Neural-network predictions for known or invented materials:

Crystal & Space group & System & Theory & Remark & Result \\
\hline
Ba2Sr2Ga2TiMoO12 & R-3m & - & ML-DFT (r2SCAN) & - & electronic permittivity by r2SCAN 5.08 \\
magnesium metasilicate(24-61) surface & R-3 & from the bulk band edges & ML-DFT (r2SCAN) & - & ionization potential 7.89 eV \\
La₃CuGeSe₇ & P6₃ & Ge antisite on the La site, in the growth limit that most favours this defect & ML-r2SCAN+rVV10 with HSE06 band edges & further charges may be stable & formation energy with Fermi level in mid gap 0.72 eV \\
amorphous Tb0.8Zr0.2O1.16N0.29 on 4H-SiC & - & - & ML-r2SCAN with hybrid band edges & a learned potential made the glass; this method failed a lab check; 4f levels left out & electron barrier -0.11 eV \\
Pd3Hf on amorphous Al2O3 with 7 O/nm² between them & - & - & ML-DFT (r2SCAN) & a learned potential made the glass & unrelaxed work of separation 3.23 J/m² \\
Sc3ZrN & Pm-3m & (221) surface & ML-DFT (r2SCAN) & - & work function 3.37 eV \\
Pt solute in Ir at 600 K & - & - & ML-DFT (r2SCAN) & - & free energy of segregation to grain boundaries -0.32 eV \\
elpasolite K₂LiInF₆ & - & - & ML-DFT (r2SCAN) & - & electronic permittivity by r2SCAN 2.08 \\